Properties predicted by machine learning for materials that may not exist (not first-principles results).

Calculations on the a-Zr₀.₇Be₀.₃O₁.₇/4H-SiC insulator-semiconductor interface with ML-r2SCAN with hybrid band edges (remark: a learned potential made the glass; this method failed a lab check) yield an electron injection barrier of 0.54 eV.
With ML-r2SCAN with hybrid band edges, we obtain for the a-MgSiO₃/GaN insulator-semiconductor interface (remark: a learned potential made the glass; this method failed a lab check) an electron injection barrier of 3.03 eV.
Calculations on amorphous Al0.7Si0.3O1N0.43 on monolayer WS2 with ML-r2SCAN with hybrid band edges (remark: a learned potential made the glass; this method failed a lab check) yield an electron injection barrier of 1.75 eV.
With ML-r2SCAN with hybrid band edges, we obtain for the a-Sc₀.₆Al₀.₄O₁.₅/4H-SiC insulator-semiconductor interface (remark: a learned potential made the glass; this method failed a lab check) an electron injection barrier of 0.96 eV.
With ML-r2SCAN with hybrid band edges, we obtain for the a-Ca₀.₆Ga₀.₄O₁.₂/GaN insulator-semiconductor interface (remark: a learned potential made the glass; this method failed a lab check) an electron injection barrier of 0.96 eV.
Calculations on the a-Hf₀.₆Ta₀.₄O₁.₃₄N₀.₅₇/SiGe₃ insulator-semiconductor interface with ML-r2SCAN with hybrid band edges (remark: a learned potential made the glass; this method failed a lab check) yield an electron injection barrier of 1.14 eV.
With ML-r2SCAN with hybrid band edges, we obtain for amorphous Tb0.6Ca0.4O1.8 on GaN (remark: a learned potential made the glass; this method failed a lab check; 4f levels left out) an electron injection barrier of 1.57 eV.
With ML-r2SCAN with hybrid band edges, we obtain for the a-Ta₀.₉Sc₀.₁O₂.₄/4H-SiC insulator-semiconductor interface (remark: a learned potential made the glass; this method failed a lab check) an electron injection barrier of 0.37 eV.